| formula | functional | remark | energy of formation ΔE_f [eV per atom] |
|---|---|---|---|
| a-Si0.28In0.26W0.24Sn0.22O2.11 | ML-r2SCAN+rVV10 | a learned potential made the glass | -2.20 |
| amorphous Ge9Sb67S24 | ML-r2SCAN+rVV10 | a learned potential made the glass | 0.01 |
| amorphous Si71N29 oxynitride with 18% N | ML-r2SCAN+rVV10 | a learned potential made the glass | -2.27 |
| amorphous Y79Al12Ti9 oxide | ML-r2SCAN+rVV10 | a learned potential made the glass | -3.73 |
| amorphous Ge23Sn12Te23Se42 | ML-r2SCAN+rVV10 | a learned potential made the glass | -0.15 |
| amorphous Si72P21Y7 oxide | ML-r2SCAN+rVV10 | a learned potential made the glass | -2.88 |
| amorphous Si61Mg39 oxynitride with 50% N | ML-r2SCAN+rVV10 | a learned potential made the glass | -2.02 |
| a-Si0.74Ti0.26OxNy (N/(N+O) = 0.2) | ML-r2SCAN+rVV10 | a learned potential made the glass | -2.59 |
| a-As15Si11Te74 | ML-r2SCAN+rVV10 | a learned potential made the glass | 0.09 |
| a-Si0.69Al0.17B0.14O1.845 | ML-r2SCAN+rVV10 | a learned potential made the glass | -2.93 |
| a-Hf0.87Al0.07Ti0.06O1.965 | ML-r2SCAN+rVV10 | a learned potential made the glass | -3.68 |
| a-Si0.81Hf0.19OxNy (N/(N+O) = 0.41) | ML-r2SCAN+rVV10 | a learned potential made the glass | -2.22 |
| a-ZnO-In$_2$O$_3$-SnO$_2$-HfO$_2$ (27.6 mol% SnO$_2$, 14.9 mol% In$_2$O$_3$ and 12.6 mol% HfO$_2$, balance ZnO) | ML-r2SCAN+rVV10 | a learned potential made the glass | -1.96 |
| amorphous Ge44Sb33Se23 | ML-r2SCAN+rVV10 | a learned potential made the glass | 0.04 |
| a-Ge16Sb12Se21Te51 | ML-r2SCAN+rVV10 | a learned potential made the glass | -0.03 |
| a-Te0.75Al0.17P0.08O1.955 | ML-r2SCAN+rVV10 | a learned potential made the glass | -1.51 |
| a-As19Sb19Se48Ti14 | ML-r2SCAN+rVV10 | a learned potential made the glass | -0.37 |
| amorphous Ag63B37 oxynitride with 26% N | ML-r2SCAN+rVV10 | a learned potential made the glass | -1.05 |
| amorphous Hf88B12 oxide | ML-r2SCAN+rVV10 | a learned potential made the glass | -3.61 |
| a-As44Ga17Ta29Te10 | ML-r2SCAN+rVV10 | a learned potential made the glass | -0.24 |
| a-B0.56In0.35Si0.09O1.545 | ML-r2SCAN+rVV10 | a learned potential made the glass | -2.32 |
| amorphous B88Y12 oxide | ML-r2SCAN+rVV10 | a learned potential made the glass | -2.73 |
| amorphous Si68Ti27Al5 oxide | ML-r2SCAN+rVV10 | a learned potential made the glass | -3.04 |
| a-Si–H (78 at.% Si and 22 at.% H, 1.919 g/cm3) | ML-r2SCAN+rVV10 | a learned potential made the glass | 0.24 |
| a-Lu0.37Ti0.35Al0.28O1.675 | ML-r2SCAN+rVV10 | a learned potential made the glass | -3.48 |
| amorphous Nb51Ag23In15Si11 oxide | ML-r2SCAN+rVV10 | a learned potential made the glass | -2.45 |
| a-Co32P46Ta22 | ML-r2SCAN meta-GGA | a learned potential made the glass | -0.43 |
| Fe85Ni3P12 amorphous alloy | ML-r2SCAN meta-GGA | a learned potential made the glass | -0.02 |
| a-Nb0.6Ti0.4O2.3 | ML-r2SCAN+rVV10 | a learned potential made the glass | -3.01 |
| a-Zn0.42Al0.4Mg0.11Si0.07O1.27 | ML-r2SCAN+rVV10 | a learned potential made the glass | -2.55 |
| a-Hf0.5Zn0.46Ta0.04O1.56 | ML-r2SCAN+rVV10 | a learned potential made the glass | -2.90 |
| Co43Ni57 amorphous alloy | ML-r2SCAN meta-GGA | a learned potential made the glass | 0.09 |